Task: estimate the ML-r2SCAN+rVV10 with HSE06 band edges result for a tetragonal MgF₂(100)/tetragonal CuGaS₂(110) junction.
Answer: barrier height for holes going from the film to the substrate -5.77 eV

Q: What does ML-r2SCAN+rVV10 with HSE06 band edges give for an orthorhombic K₂Se₃(110)/orthorhombic BaSiO₃(001) junction?
A: The barrier height for holes going from the film to the substrate is 2.07 eV.

Task: estimate the ML-r2SCAN+rVV10 with HSE06 band edges result for a tetragonal MnO₂(101)/rhombohedral RbHoS₂(10-11) junction (remark: 4f levels left out).
Answer: barrier height for holes going from the film to the substrate -0.90 eV

Q: What does ML-r2SCAN+rVV10 with HSE06 band edges give for a tetragonal Ag₂BaGeS₄(110)/trigonal CaMg₂N₂(0001) junction?
A: The barrier height for holes going from the film to the substrate is -0.13 eV.

Task: estimate the ML-r2SCAN+rVV10 with HSE06 band edges result for a cubic YN(100)/cubic BaSnO₃(100) junction.
Answer: barrier height for holes going from the film to the substrate 2.09 eV

Task: estimate the ML-r2SCAN+rVV10 with HSE06 band edges result for a SiO₂(001) (I-42d)/monoclinic AlGa₃N₄(010) [wurtzite (11-20)] junction.
Answer: barrier height for holes going from the film to the substrate -2.38 eV

Q: What does ML-r2SCAN+rVV10 with HSE06 band edges give for an orthorhombic InS(010)/hexagonal ZnO(0001)A junction?
A: The barrier height for holes going from the film to the substrate is 1.49 eV.

Q: What does ML-r2SCAN+rVV10 with HSE06 band edges give for a tetragonal Pb₂ZrTiO₆(110) [perovskite (100)]/orthorhombic MgNb₂O₆(100) junction?
A: The barrier height for holes going from the film to the substrate is 1.93 eV.

Task: estimate the ML-r2SCAN+rVV10 with HSE06 band edges result for a cubic GeTe(100)/cubic CoSb₃(110) junction.
Answer: barrier height for holes going from the film to the substrate 0.23 eV

Task: estimate the ML-r2SCAN+rVV10 with HSE06 band edges result for Fm-3m BaF2(111) on C2/m HgCdO2(010).
Answer: barrier height for holes going from the film to the substrate -3.30 eV

Task: estimate the ML-r2SCAN+rVV10 with HSE06 band edges result for a tetragonal ZnGeP₂(100)/tetragonal LuPO₄(100) junction.
Answer: barrier height for holes going from the film to the substrate 3.82 eV

Q: What does ML-r2SCAN+rVV10 with HSE06 band edges give for a cubic RbF(100)/rhombohedral CaMgC₂O₆(10-11) junction?
A: The barrier height for holes going from the film to the substrate is -0.71 eV.

Task: estimate the ML-r2SCAN+rVV10 with HSE06 band edges result for an orthorhombic SnS(100)/cubic Cu₂O(110) junction, lattice match 2.
Answer: barrier height for holes going from the film to the substrate -0.03 eV

Task: estimate the ML-r2SCAN+rVV10 with HSE06 band edges result for a rhombohedral AgInO₂(01-12)/hexagonal Zr₂N₂S(0001) junction.
Answer: barrier height for holes going from the film to the substrate -0.89 eV

Task: estimate the ML-r2SCAN+rVV10 with HSE06 band edges result for a tetragonal BaTiO₃(100)/tetragonal SnO(001) junction.
Answer: barrier height for holes going from the film to the substrate -2.19 eV

Q: What does ML-r2SCAN+rVV10 with HSE06 band edges give for a tetragonal Sr₂ZnN₂(001)/rhombohedral Ga₂O₃(01-12) junction, lattice match 2?
A: The barrier height for holes going from the film to the substrate is 2.53 eV.

Q: What does ML-r2SCAN+rVV10 with HSE06 band edges give for a rhombohedral MgCN₂(01-12)/cubic Th₃P₄(100) junction?
A: The barrier height for holes going from the film to the substrate is -2.38 eV.

Task: estimate the ML-r2SCAN+rVV10 with HSE06 band edges result for a tetragonal MgAs₄(100)/orthorhombic Ag₅SbS₄(110) junction.
Answer: barrier height for holes going from the film to the substrate 0.59 eV

Task: estimate the ML-r2SCAN+rVV10 with HSE06 band edges result for R3m MoS2(0001) on Fd-3m Si(100), fit 2.
Answer: barrier height for holes going from the film to the substrate -0.12 eV

Q: What does ML-r2SCAN+rVV10 with HSE06 band edges give for a hexagonal SrIn₂P₂(0001)/cubic CrN(100) junction?
A: The barrier height for holes going from the film to the substrate is 0.91 eV.

Q: What does ML-r2SCAN+rVV10 with HSE06 band edges give for Pm-3m KHgF3(110) on P63/mmc WSe2(0001)?
A: The barrier height for holes going from the film to the substrate is -1.66 eV.

Task: estimate the ML-r2SCAN+rVV10 with HSE06 band edges result for Fddd RuAl2(001) on R-3m Bi2Te3(0001).
Answer: barrier height for holes going from the film to the substrate 1.16 eV

Task: estimate the ML-r2SCAN+rVV10 with HSE06 band edges result for I4/mmm Ba3In2O6(001) on P4/nmm LaCuOSe(102).
Answer: barrier height for holes going from the film to the substrate -1.78 eV

Q: What does ML-r2SCAN+rVV10 with HSE06 band edges give for a tetragonal CuGaTe₂(110)/cubic Na₂S(111) junction?
A: The barrier height for holes going from the film to the substrate is 0.96 eV.

Task: estimate the ML-r2SCAN+rVV10 with HSE06 band edges result for P3121 BaZnO2(01-12) on Fd-3m ZnCr2O4(100).
Answer: barrier height for holes going from the film to the substrate -0.32 eV

Task: estimate the ML-r2SCAN+rVV10 with HSE06 band edges result for a cubic Ca₂Nb₂O₇(110)/tetragonal SnO₂(100) junction, lattice match 2.
Answer: barrier height for holes going from the film to the substrate 2.11 eV

Task: estimate the ML-r2SCAN+rVV10 with HSE06 band edges result for a cubic GeTe(100)/rhombohedral CaPtF₆(11-20) junction.
Answer: barrier height for holes going from the film to the substrate 3.88 eV

Q: What does ML-r2SCAN+rVV10 with HSE06 band edges give for a rhombohedral RbPrSe₂(0001)/cubic InP(111)B junction (remark: 4f levels left out)?
A: The barrier height for holes going from the film to the substrate is -0.59 eV.

Task: estimate the ML-r2SCAN+rVV10 with HSE06 band edges result for a trigonal MgI₂(0001)/tetragonal Cu₂ZnGeS₄(001) junction.
Answer: barrier height for holes going from the film to the substrate -2.02 eV

Q: What does ML-r2SCAN+rVV10 with HSE06 band edges give for a cubic CaF₂(110)/rhombohedral GaF₃(01-12) junction?
A: The barrier height for holes going from the film to the substrate is 3.91 eV.

Q: What does ML-r2SCAN+rVV10 with HSE06 band edges give for a cubic BaF₂(110)/cubic AlP(110) junction?
A: The barrier height for holes going from the film to the substrate is -5.11 eV.

Q: What does ML-r2SCAN+rVV10 with HSE06 band edges give for a tetragonal CsAuCl₃(001)/tetragonal ZnGa₂Se₄(001) junction, lattice match 2?
A: The barrier height for holes going from the film to the substrate is -0.41 eV.